Rough figures, taken from calculations and perturbed at random.

Within the approximate r2SCAN approximation, the dopant–vacancy binding energy (positive for a bound pair) for diffusion of Nb-site Ti via Nb vacancies in bcc niobium takes the value about 0.1 eV.
The entry for diffusion of Ag-site Ta via Ag vacancies in fcc silver (remark: The lowest form has the vacancy as far from the guest as the definition allows, so they may repel, and be kept together only by the definition) records the approximate r2SCAN dopant–vacancy binding energy (positive for a bound pair) as -0.04 eV.
For the dopant–vacancy binding energy (positive for a bound pair) of diffusion of Ta-site Au via Ta vacancies in bcc tantalum, approximate r2SCAN yields about 0.30 eV.
For Ag migration by the vacancy mechanism in Ta (Im-3m, bcc, on Ta's site, paired with a vacancy of Ta), we find the approximate r2SCAN dopant–vacancy binding energy (positive for a bound pair) to be about 0.3 eV.
